Surrogate-model predictions

We ran ML-predicted HSE06 hybrid DFT on an Al_Si-Bi_C pair in 4H-silicon carbide in P6₃mc, hexagonal and found that its pairing energy for Al_Si′ + Bi_C• → (Al_Si-Bi_C)× (positive if bound) is 0.77 eV.